Ba4Hf3O10 (space group I4/mmm), point defect Sm_Hf, in the growth that favours it most by ML-r²SCAN with HSE06 band edges (remark: further charges may be stable) -> formation energy ΔEf with the Fermi level at the center of the bandgap 0.19 eV
Mg4Ta3Sb3O7 (space group Pmn21) by ML-DFT-PBEsol -> modulus of rigidity 54 GPa
KMg(CO3)F (space group P-62m) by ML-DFT (r2SCAN) -> ε∞ (r2SCAN) 2.24
In3Cu3Sn9Pt16Au (space group R-3m) by ML-DFT (r2SCAN) -> predicted band gap 0.00 eV
melt-quenched amorphous Ag30S29Te41 by ML-r²SCAN+rVV10 (remark: a learned potential made the glass) -> density 6.13 g/cm³
NaFe5C9S8(111) slab (space group C2/m) by ML-DFT-PBEsol -> surface formation energy 0.58 J/m²
AlAs/ZnS on GaAs(110) by ML-HSE06 + spin-orbit coupling (remark: this method failed a lab check) -> conduction band step from AlAs to ZnS -0.22 eV
Cu2ZnSiS4 (space group P3), temperature: 300 by ML-DFT (r2SCAN) -> isotopically pure average lattice thermal conductivity at 300 K (r2SCAN, BTE) 5.9 W/(m·K)
Ni9Al6Si10 (space group Imm2) by ML-DFT-PBEsol -> intrinsic resistivity at 300 K 12.9 micro-ohm cm
Bi(0001) [R-3m]/LaNbO4(22-1) [C2/c] interface by ML-r²SCAN+rVV10 with HSE06 band edges (remark: this method failed a lab check) -> n-SBH 1.56 eV
SrSc3Ru8 (space group P3m1) by ML-DFT (r2SCAN) -> modulus of rigidity 39.1 GPa
a-La0.7Y0.3O1.29N0.14/MoTe2 monolayer by ML-r²SCAN with hybrid band edges (remark: a learned potential made the glass; this method failed a lab check) -> conduction band step from MoTe2 to La0.7Y0.3O1.29N0.14 2.67 eV
amorphous S70Ta30 oxynitride with 23% N by ML-DFT (r2SCAN) (remark: a learned potential made the glass) -> total dielectric constant (electronic + ionic) 10.9
TaNb6Ir (space group F-43m) by ML-DFT (r2SCAN) -> bulk elastic modulus 208 GPa
Si/In0.3125Al0.6875As0.6875P0.3125 on GaP(001) by ML-HSE06 + spin-orbit coupling (remark: this method failed a lab check) -> conduction band step from Si to In0.3125Al0.6875As0.6875P0.3125 0.13 eV
Hf4RhAg (space group Cmmm), (100) surface by ML-r²SCAN+rVV10 -> work function Φ 3.95 eV
Cd5TeO4 (space group P3m1) by ML-r²SCAN+rVV10 -> modulus of rigidity 13.3 GPa
Rh2CoGa (space group Fm-3m) by ML-DFT (r2SCAN) -> intrinsic resistivity at 300 K 11.4 micro-ohm cm
Ca2LaAgCu2O6 (space group P4/mmm) by ML-DFT (r2SCAN) -> modulus of rigidity 52 GPa
TiIr3(110) [Pm-3m]/BeAl2O4(010) [Pnma] interface by ML-r²SCAN+rVV10 with HSE06 band edges (remark: this method failed a lab check) -> n-SBH 3.91 eV
Lu2As3Rh3Se3S3 (space group P3) by ML-r²SCAN+rVV10 -> bulk elastic modulus 111 GPa
Pr6TeO12 (space group R-3) by ML-DFT (r2SCAN) -> formation energy -3.21 eV atom⁻¹
BeO(10-10) [P6_3mc]/Be2C(111) [Fm-3m] stack by ML-r²SCAN+rVV10 (remark: this method failed a lab check) -> interfacial work of separation 0.81 J/m²
Ba2SOF4 (space group Cmcm) by ML-DFT (r2SCAN) -> high-frequency dielectric constant 2.58